Estimates for ideal, clean interfaces

{"formula": "orthorhombic Ni2Si (001)/monoclinic MgWO4 (110) stack", "xc": "estimated r²SCAN+rVV10", "remark": "this method failed a lab check: work of separation", "work of separation [J/m²]": 1.21}
{"formula": "bcc Cs (110)/trigonal ThCu2P2 (0001) stack", "xc": "estimated r²SCAN+rVV10", "remark": "this method failed a lab check: work of separation", "work of separation [J/m²]": 0.83}
{"formula": "scheelite-type CaWO4 (101)/orthorhombic ZnSiN2 (100) stack", "xc": "estimated r²SCAN+rVV10", "work of separation [J/m²]": 1.36}
{"formula": "tetragonal BiOF (001)/tetragonal LaOCl (001) stack", "xc": "estimated r²SCAN+rVV10", "work of separation [J/m²]": 0.32}
{"formula": "WC-type ZrTe (11-20)/CrB-type TaB (010) stack", "xc": "estimated r²SCAN+rVV10", "work of separation [J/m²]": 3.15}
{"formula": "tetragonal Hf5Te4 (100)/body-centered cubic Mo (110) stack", "xc": "estimated r²SCAN+rVV10", "work of separation [J/m²]": 2.01}
{"formula": "Ir (111)–C-ended W2C (110) (ζ-Fe2N structure) interface", "xc": "estimated r²SCAN+rVV10", "remark": "this method has passed no lab check, and failed one on pairs that react", "work of separation [J/m²]": 3.84}
{"formula": "W (110)–MoN (10−10) (δ-MoN structure) interface", "xc": "estimated r²SCAN+rVV10", "remark": "this method has passed no lab check, and failed one on pairs that react", "work of separation [J/m²]": 4.11}